# Predictions of a model fitted to DFT for possibly hypothetical materials (not first-principles results)

CaMgSiTe4 [P21/m] by ML-r²SCAN -> valence-band hole effective mass 0.60 m0
Li2HgSiTe4 [P1, #1] by ML-r2SCAN+rVV10 -> valence-band hole effective mass 0.73 m0
RbTaF3 [Pm-3m] by ML-r2SCAN+U -> valence-band hole effective mass 3.9 m0
Li7NpZn2W2S14 [C2/m, #12] by ML-r²SCAN -> valence-band hole effective mass 2.99 m0
Rb3BeF5 [I4/mcm, #140] by ML-r²SCAN -> valence-band hole effective mass 6.5 m0
SnGe2Te6 [C2/c, #15] by ML-r2SCAN+rVV10 -> valence-band hole effective mass 0.58 m0
SiS3 [P-1, #2] by ML-r2SCAN+rVV10 -> valence-band hole effective mass 2.23 m0
Al2Cd9Ag2P3Cl19 [Pnma, #62] by ML-r2SCAN+rVV10 -> valence-band hole effective mass 4.8 m0
SrAl4S7 [Pc, #7] by ML-r2SCAN+rVV10 -> valence-band hole effective mass 3.19 m0
Na5NbS4Cl2 [Amm2, #38] by ML-r2SCAN+rVV10, without spin-orbit coupling, averaged at 300 K, over all directions -> average effective mass of holes 1.82 m0
CaY15In15SiO48 [P1, #1] by ML-r²SCAN -> valence-band hole effective mass 5.6 m0
NaAsSeS [Pm] by ML-r²SCAN -> valence-band hole effective mass 0.55 m0
Na2Li2TeO6 [P-31m] by ML-r²SCAN -> valence-band hole effective mass 5.5 m0
Ca3SbP [P21/c, #14] by ML-r2SCAN+rVV10 -> valence-band hole effective mass 0.89 m0
C14H8Mn2N2O10 [P21/c, #14] by ML-r2SCAN+rVV10 -> valence-band hole effective mass 19.8 m0
InSbBr6 [C2] by ML-r2SCAN+rVV10 -> valence-band hole effective mass 1.78 m0
Ba2Li2Y4Ti3N10 [Cmcm, #63] by ML-r²SCAN -> valence-band hole effective mass 1.16 m0
Cs4Sc3MoO8 [R-3m] by ML-r2SCAN+U -> valence-band hole effective mass 3.4 m0
ordered CsBa0.25Sr0.75AsO3 [R3, #146] by ML-r²SCAN -> valence-band hole effective mass 5.6 m0
Dy2CdSnSe5 [Cmc21, #36] by ML-r2SCAN+rVV10 -> valence-band hole effective mass 0.63 m0
Mg2AgP5Se12 [Iba2, #45] by ML-r²SCAN -> valence-band hole effective mass 2.25 m0
KHgInF6 [P4/nbm, #125] by ML-r²SCAN -> valence-band hole effective mass 5.8 m0
CsSc3O5 [Pnnm, #58] by ML-r²SCAN -> valence-band hole effective mass 4.3 m0
NpSc2Rh4O12 [R3] by ML-r²SCAN -> valence-band hole effective mass 5.8 m0